crystal	space group	system	functional	remark	result
amorphous Hf88Ge12 oxide	-	-	ML-r2SCAN with HSE06's shift	a learned potential made the glass; this method failed a lab check	estimated Tauc gap 5.36 eV
SiC(110) (zinc blende structure)/Pd(111) interface	-	-	ML-r2SCAN+rVV10 with HSE06 band edges	-	electron barrier 0.89 eV
Ti3Pt5 deposited on O-terminated diamond(001)	-	-	ML-r2SCAN	-	interface energy -3.25 J/m²
In0.1875Ga0.8125As0.75P0.25/Al0.8125Ga0.1875As0.4375Sb0.5625 heterojunction, pseudomorphic on GaAs(001)	-	-	ML-HSE06+SOC	this method failed a lab check	hole barrier from the first layer into the second -0.45 eV
glassy Si19.2Ta10.8Ti3.7O53.8N12.6	-	-	an ML model of a learned potential	-	density 4.17 g/cm³
MgAg2Cd	Fm-3m	-	ML-PBEsol+SOC	-	phonon-limited resistivity at 300 K 4.50 μΩ cm
glassy Se-Ge-Te (9 at.% Ge and 6 at.% Te, balance Se)	-	-	ML-r2SCAN+rVV10	a learned potential made the glass	formation energy 0.02 eV/atom
ScNi2 deposited on c-BN(110)	-	-	ML-r2SCAN with HSE06 band edges	this method failed a lab check	electron barrier 2.89 eV
TiB2 deposited on Ge(111)	-	-	ML-r2SCAN with HSE06 band edges	this method failed a lab check	electron barrier 0.62 eV
Cd4TeSeS2	I-42m	Ni_Cd center	ML-HSE06	further charges may be stable	transition level above valence band (+1/0) 0.01 eV
AgAlTe2(101) (I-42d) on top of CoF2(100) (P42/mnm)	-	-	ML-r2SCAN+rVV10 with HSE06 band edges	-	valence offset (film less substrate) 2.39 eV
GdHf2Sb3W4O25	P-1	-	ML-r2SCAN	-	hole mass 12.2 m_e
K2Mn3Te4	Ibam	(101) surface	an ML model of the study of adsorption in HSE06 (starting from r2SCAN+rVV10's structures)	-	adsorption energy of O by HSE06 1.31 eV
Pt2Si(100) (ThH2 type)/Cu(001) interface	-	-	ML-r2SCAN+rVV10	this method failed a lab check	work of separation 3.22 J/m²
glassy S-Ge-Te (43 at.% Ge and 8 at.% Te, balance S)	-	-	ML-r2SCAN with HSE06's shift	a learned potential made the glass; this method failed a lab check	estimated Tauc gap 1.22 eV
Ag3MnI6O18	P-1	-	ML-HSE06	-	electronic permittivity 4.07